Rough figures, taken from calculations and perturbed at random.

The value we adopt for the approximate r2SCAN relative energy of the most stable configuration found at 5.45 Å separation (q = +1, closest pair set to zero) of a defect pair of a substitutional Te dopant and a substitutional Ga dopant in diamond cubic Si is 0.89 eV.
At the approximate r2SCAN level, the relative energy of the most stable configuration found at 3.64 Å separation (q = -3, closest pair set to zero) for N on O's site next to a vacancy of Mg in MgO (Fm-3m) (remark: N_O–v_Mg can rearrange into a lower defect) is about -0.87 eV.
In the approximate r2SCAN description of a defect pair of F incorporated on the O sublattice and F incorporated on the O sublattice in zircon-type HfSiO₄, the relative energy of the most stable configuration found at 4.14 Å separation (q = +2, closest pair set to zero) is -0.2 eV.
Entry for a defect pair of a N monovacancy and Li incorporated on the Ga sublattice in wurtzite GaN: approximate r2SCAN relative energy of the most stable configuration found at 4.54 Å separation (q = +1, closest pair set to zero) = 1.2 eV.
The approximate r2SCAN number for the relative energy of the most stable configuration found at 4.7 Å separation (q = -2, closest pair set to zero) of N on O's site next to Na on Mg's site in MgO (Fm-3m) is -0.52 eV.
For the relative energy of the most stable configuration found at 5.08 Å separation (q = +2, closest pair set to zero) of Si on In's site next to Sn on In's site in bixbyite In2O3 (Ia-3), approximate r2SCAN yields 0.31 eV.
When P on C's site next to Sc on Si's site in 4H-SiC (P63mc) is treated with approximate r2SCAN, the relative energy of the most stable configuration found at 4.4 Å separation (q = 0, closest pair set to zero) is 0.2 eV.
As for a defect pair of an O monovacancy and La incorporated on the Hf sublattice in monoclinic HfO₂, the relative energy of the most stable configuration found at 4.87 Å separation (q = +1, closest pair set to zero) with approximate r2SCAN comes out at about 1.19 eV.
Note on Ga on Si's site next to O on C's site in 4H-SiC (P63mc): relative energy of the most stable configuration found at 3.62 Å separation (q = +1, closest pair set to zero) with approximate r2SCAN is 1.1 eV.
When a defect pair of a Sr monovacancy and an O monovacancy in tetragonal SrTiO₃ (I4/mcm, no. 140) (remark: sensitive to the host's soft mode; the perfect host can distort, which the reference lacks) is treated with approximate r2SCAN, the relative energy of the most stable configuration found at 4.73 Å separation (q = 0, closest pair set to zero) is about 0.08 eV.
Here the relative energy of the most stable configuration found at 4.47 Å separation (q = -3, closest pair set to zero) for a defect pair of Ga incorporated on the Zr sublattice and C incorporated on the O sublattice in baddeleyite (ZrO₂) is given by approximate r2SCAN as 0.7 eV.
If you need the relative energy of the most stable configuration found at 4.91 Å separation (q = +2, closest pair set to zero) for a defect pair of F incorporated on the O sublattice and F incorporated on the O sublattice in zircon-type HfSiO₄, approximate r2SCAN gives about 0.0 eV.
Our approximate r2SCAN estimate of the relative energy of the most stable configuration found at 4.31 Å separation (q = +3, closest pair set to zero) for a defect pair of an O monovacancy and Sn incorporated on the In sublattice in bixbyite In₂O₃ (Ia3̄, no. 206) is -0.28 eV.
Evaluating the relative energy of the most stable configuration found at 5.55 Å separation (q = 0, closest pair set to zero) for a defect pair of a Ge monovacancy and Sn incorporated on the Ge sublattice in zinc-blende SiGe (an ordered alloy) (remark: Sn_Ge–v_Ge(0) can rearrange into a lower defect) with approximate r2SCAN gives 0.18 eV.
Within approximate r2SCAN, the relative energy of the most stable configuration found at 4.77 Å separation (q = 0, closest pair set to zero) for a defect pair of Lu incorporated on the Hf sublattice and F incorporated on the O sublattice in monoclinic HfO₂ comes to about 0.45 eV.
